Surrogate-model predictions

- zinc blende aluminium arsenide [F-43m], interstitial S diffusion, q = -2: ML-predicted DFT-HSE06 migration barrier 1.35 eV
- wurtzite gallium mononitride [P6$_3$mc], As on the N site next to Zr on the Ga site (As$_{\mathrm{N}}$–Zr$_{\mathrm{Ga}}$): ML-predicted DFT-HSE06 binding energy (positive means attraction) for neutral pair from neutral constituents -0.14 eV
- baddeleyite (zirconium(IV) oxide), S on the O site next to Sr on the Zr site (S$_{\mathrm{O}}$–Sr$_{\mathrm{Zr}}$): ML-predicted DFT-HSE06 binding energy (positive means attraction) for neutral pair from neutral constituents 2.78 eV
- rutile tin(IV) oxide, Li on the Sn site next to Li on the Sn site (Li$_{\mathrm{Sn}}$–Li$_{\mathrm{Sn}}$): ML-predicted DFT-HSE06 binding energy (positive means attraction) for Li$_{\mathrm{Sn}}^{0}$ + Li$_{\mathrm{Sn}}^{+}$ -> (Li$_{\mathrm{Sn}}$-Li$_{\mathrm{Sn}}$)$^{+}$ 2.12 eV
- hexagonal lanthanum sesquioxide [P-3m1], As on the La site next to C on the O site (As$_{\mathrm{La}}$–C$_{\mathrm{O}}$): estimated DFT-HSE06 binding energy (positive means attraction) for As$_{\mathrm{La}}^{2+}$ + C$_{\mathrm{O}}^{6+}$ -> (As$_{\mathrm{La}}$-C$_{\mathrm{O}}$)$^{8+}$ 0 eV
- HfO2 [P21/c], I migration by the vacancy mechanism, monoclinic, on O's site, paired with a vacancy of O, charge +1: ML-predicted DFT-r2SCAN migration barrier 3.21 eV
- cubic Sc2O3 [Ia-3], Sn on Sc's site next to Zr on Sc's site: ML-estimated DFT-HSE06 binding energy (positive means attraction) for Sn$_{\mathrm{Sc}}^{-}$ + Zr$_{\mathrm{Sc}}^{-}$ -> (Sn$_{\mathrm{Sc}}$-Zr$_{\mathrm{Sc}}$)$^{2-}$ 0.11 eV
- diamond-cubic carbon [Fd-3m], interstitial Cr diffusion, q = +3: ML-estimated DFT-r2SCAN migration barrier 2.13 eV